Surrogate-model predictions

crystal, method, remark, work of separation [J/m^2]
Mo2C (010) on top of NiAl (111), surrogate r2SCAN+rVV10, -, 4.47
rock salt-structured TiN (110) covered by Cu (001), surrogate r2SCAN+rVV10, "this method has passed no lab check, and failed one on pairs that react", 2.89